Properties predicted by machine learning for materials that may not exist:

Task: estimate the ML-r2SCAN with HSE06 band edges result for YAg on SiGe(001) (remark: this method failed a lab check).
Answer: Schottky barrier Φn 0.3 eV

Q: What does ML-r2SCAN with HSE06 band edges give for TiP on Si(110) (remark: this method failed a lab check)?
A: The Schottky barrier Φn is 0.4 eV.